Within ML-r²SCAN, SnAu4Y [No. 216] is found to have an ε″ (interband, 1.5 eV) of 41.2.